Neural-network predictions (not calculations):

Calculations on the Ga0.25In0.75As/In0.375Ga0.625As0.9375Sb0.0625 heterojunction, coherently strained to (001)-oriented GaAs with ML-HSE06 + SOC (remark: this method failed a lab check) yield a hole barrier from In0.75Ga0.25As into In0.375Ga0.625As0.9375Sb0.0625 of 0.0 eV.

Calculations on the In0.0625Al0.75Ga0.1875Sb/AlSb heterojunction, coherently strained to (001)-oriented Al0.5Ga0.5As0.25Sb0.75 with ML-HSE06 + SOC (remark: this method failed a lab check) yield a hole barrier from In0.0625Al0.75Ga0.1875Sb into AlSb of 0.1 eV.

With ML-HSE06 + SOC, we obtain for the CdS/Al0.3125Ga0.6875P0.125Sb0.875 heterojunction, coherently strained to (001)-oriented InP (remark: this method failed a lab check) a hole barrier from CdS into Al0.3125Ga0.6875P0.125Sb0.875 of -2.0 eV.

Calculations on the In0.0625Al0.9375As0.25P0.75/GaP0.4375As0.5625 heterojunction, coherently strained to (001)-oriented In0.0625Al0.9375As0.5P0.5 with ML-HSE06 + SOC (remark: this method failed a lab check) yield a hole barrier from In0.0625Al0.9375As0.25P0.75 into GaAs0.5625P0.4375 of -0.7 eV.

Calculations on the Ge0.03125Si0.96875/GaAs heterojunction, coherently strained to (001)-oriented InP with ML-HSE06 + SOC (remark: this method failed a lab check) yield a hole barrier from Si0.96875Ge0.03125 into GaAs of -0.1 eV.

With ML-HSE06 + SOC, we obtain for the Ga0.9375In0.0625P/Ga0.6875Al0.3125P heterojunction, coherently strained to (001)-oriented In0.1875Al0.8125P (remark: this method failed a lab check) a hole barrier from In0.0625Ga0.9375P into Al0.3125Ga0.6875P of 0.2 eV.

Calculations on the Al0.75Ga0.25As0.875P0.125/Al0.5625Ga0.4375As0.3125P0.6875 heterojunction, coherently strained to (110)-oriented GaP with ML-HSE06 + SOC (remark: this method failed a lab check) yield a hole barrier from Al0.75Ga0.25As0.875P0.125 into Al0.5625Ga0.4375As0.3125P0.6875 of 0.3 eV.

Calculations on the GaSb0.6875As0.3125/In0.0625Al0.875Ga0.0625As heterojunction, coherently strained to (110)-oriented GaAs with ML-HSE06 + SOC (remark: this method failed a lab check) yield a hole barrier from GaAs0.3125Sb0.6875 into In0.0625Al0.875Ga0.0625As of 1.4 eV.

With ML-HSE06 + SOC, we obtain for the Cd0.3125Zn0.6875Se/InP heterojunction, coherently strained to (110)-oriented InAs0.5P0.5 (remark: this method failed a lab check) a hole barrier from Zn0.6875Cd0.3125Se into InP of -0.4 eV.

Calculations on the AlP/ZnTe heterojunction, coherently strained to (001)-oriented GaP with ML-HSE06 + SOC (remark: this method failed a lab check) yield a hole barrier from AlP into ZnTe of -1.5 eV.

With ML-HSE06 + SOC, we obtain for the InSb0.4375P0.5625/InP0.3125As0.6875 heterojunction, coherently strained to (110)-oriented CdSe (remark: this method failed a lab check) a hole barrier from InP0.5625Sb0.4375 into InAs0.6875P0.3125 of 0.3 eV.

With ML-HSE06 + SOC, we obtain for the In0.125Ga0.875As0.0625Sb0.9375/CdSe heterojunction, coherently strained to (001)-oriented InP (remark: this method failed a lab check) a hole barrier from In0.125Ga0.875As0.0625Sb0.9375 into CdSe of 1.6 eV.

With ML-HSE06 + SOC, we obtain for the InP/AlSb0.4375As0.5625 heterojunction, coherently strained to (001)-oriented Hg0.125Mg0.875Se (remark: this method failed a lab check) a hole barrier from InP into AlAs0.5625Sb0.4375 of -0.4 eV.

With ML-HSE06 + SOC, we obtain for the In0.25Al0.125Ga0.625N/GaN heterojunction, coherently strained to (10−10)-oriented Mg0.125Zn0.875O (remark: this method failed a lab check) a hole barrier from In0.25Al0.125Ga0.625N into GaN of 0.0 eV.

With ML-HSE06 + SOC, we obtain for the Ga0.3125In0.6875As/In0.8125Ga0.1875As0.75P0.25 heterojunction, coherently strained to (001)-oriented Al0.375Ga0.625Sb (remark: this method failed a lab check) a hole barrier from In0.6875Ga0.3125As into In0.8125Ga0.1875As0.75P0.25 of 0.1 eV.

With ML-HSE06 + SOC, we obtain for In0.6875Ga0.3125As/In0.1875Ga0.8125Sb on GaSb(001) (remark: this method failed a lab check) a hole barrier from In0.6875Ga0.3125As into In0.1875Ga0.8125Sb of -0.5 eV.

Calculations on Al0.125Ga0.875Sb/In0.5Al0.375Ga0.125As0.75Sb0.25 on InP(001) with ML-HSE06 + SOC (remark: this method failed a lab check) yield a hole barrier from Al0.125Ga0.875Sb into In0.5Al0.375Ga0.125As0.75Sb0.25 of 0.7 eV.

Calculations on the Ga0.875In0.125As/In0.625Al0.3125Ga0.0625As heterojunction, coherently strained to (110)-oriented InP with ML-HSE06 + SOC (remark: this method failed a lab check) yield a hole barrier from In0.125Ga0.875As into In0.625Al0.3125Ga0.0625As of 0.2 eV.

Calculations on In0.0625Ga0.9375Sb/Al0.0625Ga0.9375Sb on In0.875Al0.125As(001) with ML-HSE06 + SOC (remark: this method failed a lab check) yield a hole barrier from In0.0625Ga0.9375Sb into Al0.0625Ga0.9375Sb of 0.1 eV.

Calculations on the In0.3125Al0.6875As0.6875Sb0.3125/InP heterojunction, coherently strained to (001)-oriented In0.875Al0.125As with ML-HSE06 + SOC (remark: this method failed a lab check) yield a hole barrier from In0.3125Al0.6875As0.6875Sb0.3125 into InP of 0.4 eV.

Calculations on In0.75Al0.1875Ga0.0625As/In0.3125Al0.6875As0.25Sb0.75 on In0.3125Al0.6875Sb(001) with ML-HSE06 + SOC (remark: this method failed a lab check) yield a hole barrier from In0.75Al0.1875Ga0.0625As into In0.3125Al0.6875As0.25Sb0.75 of -0.1 eV.

Calculations on InP/MgS0.3125Se0.4375Te0.25 on GaAs(001) with ML-HSE06 + SOC (remark: this method failed a lab check) yield a hole barrier from InP into MgS0.3125Se0.4375Te0.25 of 0.7 eV.

Calculations on In0.5Ga0.5As/GaAs0.625P0.375 on GaAs(110) with ML-HSE06 + SOC (remark: this method failed a lab check) yield a hole barrier from In0.5Ga0.5As into GaAs0.625P0.375 of 0.4 eV.

With ML-HSE06 + SOC, we obtain for the GaSb0.9375As0.0625/Al0.6875In0.3125Sb heterojunction, coherently strained to (110)-oriented InAs0.5625P0.4375 (remark: this method failed a lab check) a hole barrier from GaAs0.0625Sb0.9375 into In0.3125Al0.6875Sb of 0.1 eV.